These calculated values have been blurred a little, so none is exact.

The approximate r2SCAN+rVV10 with HSE06 band edges functional places the Schottky barrier height for holes for a cubic Ti2C(100) contact on orthorhombic Sb2Se3(100) (remark: this method failed a lab check: a barrier's change between two metals on one substrate) at about 0.23 eV.
If approximate HSE is used for an In-for-Ga substitution neighboring a Fe-for-Ga substitution in hexagonal GaN, the resulting association energy (neutral pair from neutral constituents, energy cost of separating the pair) is about 0.7 eV.
For the energy for As-site substitution in the In0.5Ga0.5As interior with respect to the main interfacial site for Bi in place of As at the interface of In0.5Al0.5As on In0.5Ga0.5As(001) (1.44×10¹⁴ per cm²), the approximate r²SCAN value is about 0.04 eV.
The entry for a P-for-Si substitution neighboring an Al-for-Si substitution in 3C-SiC (F-43m) (remark: Al_Si(0) may not be converged) records the approximate HSE association energy (neutral pair from neutral constituents, energy cost of separating the pair) as 2.7 eV.
Checked the approximate HSE association energy (neutral pair from neutral constituents, energy cost of separating the pair) for Lu on Hf's site next to Nb on Hf's site in monoclinic HfO2 (P21/c) and got about 4.0 eV.
As for an AlAs/ZnSe heterostructure on a (110) GaAs substrate, the barrier height for holes going from AlAs to ZnSe with approximate HSE06 + spin-orbit coupling comes out at 0.8 eV.
Approximate HSE | an Al vacancy defect neighboring a Si-for-Al substitution in 2H-AlN (remark: v_Al can rearrange into a lower defect) | association energy (neutral pair from neutral constituents, energy cost of separating the pair) | 4.69 eV
Next is a Ge-for-Y substitution neighboring a Ge-for-Y substitution in cubic Y2O3 (Ia-3), where approximate PBE0 puts the ε(0/2-) − Ev at about 4.36 eV.
The solute energy within In0.5Al0.5P referenced to that within In0.5Ga0.5P that approximate HSE assigns to substitutional B on the Al, Ga or In site at the In0.5Al0.5P/In0.5Ga0.5P(001) heterointerface (areal density 1.55 × 10¹⁴ cm⁻²) is 0.08 eV.
What does approximate r²SCAN give for the 3D migration energy Em (upper bound) of Al migration by the interstitial mechanism in La2O3 (P-3m1, hexagonal, charge +1) (remark: The lowest form's or the saddle's largest moves, in the smaller cell and then in HSE06, add up to over 0.8 Å, so HSE06's value is less sure)? 1.93 eV.
Note that the approximate r2SCAN+rVV10 with HSE06 band edges barrier height for electrons going from BaS to Cu2CdGeS4 for the orthorhombic Cu2CdGeS4(110)/cubic BaS(100) heterojunction is about -1.09 eV.
Within approximate r2SCAN+rVV10, the work of separation (WoS) for cubic ScAl3(111) deposited on cubic K2SiF6(111) (remark: this method failed a lab check: work of separation) comes to 0.25 J m-2.
For a system consisting of the Al0.25Ga0.75As-on-GaAs(001) heterointerface, the approximate r²SCAN barrier height for holes going from Al0.25Ga0.75As to GaAs is about -0.22 eV.
The predicted free energy of grain boundary segregation for Na in Ta at 500 K, using approximate r²SCAN, is -1.13 eV.
